Learned estimates of DFT results for known or invented materials (not simulated directly).

1. Cu$_3$Hf$_8$Ni (#189): ML-GGA-PBEsol electrical resistivity at 300 K 103 μΩ cm
2. Sc2TiNbMoIn (C2/m): ML-r²SCAN electrical resistivity at 300 K 125 μΩ cm
3. AlLaPb (#189): ML-r²SCAN electrical resistivity at 300 K 73 μΩ cm
4. Mn$_9$N$_2$PdRe$_3$ (#85): ML-GGA-PBEsol electrical resistivity at 300 K 136 μΩ cm
5. Ag$_4$Pt$_7$Sr$_3$ (#12): ML-r²SCAN electrical resistivity at 300 K 26 μΩ cm
6. Bi$_9$In$_4$Sn$_3$ (#64): ML-r²SCAN electrical resistivity at 300 K 111 μΩ cm
7. GaSnZn (#194): ML-PBEsol with spin–orbit coupling electrical resistivity at 300 K 10 μΩ cm
8. Cr$_3$Ni$_2$Pd$_8$Rh$_5$ (#164): ML-r²SCAN electrical resistivity at 300 K 29 μΩ cm